Hf2ZrTiWC5 (P63mc) | ML-r²SCAN | estimated electronic band gap: 0.0 eV
SnSe(010) [Cmcm] on 4H SiC(11$\bar{2}$0) | ML-r2SCAN+rVV10 (remark: this method failed a lab check) | work of separation: 1.2 J/m²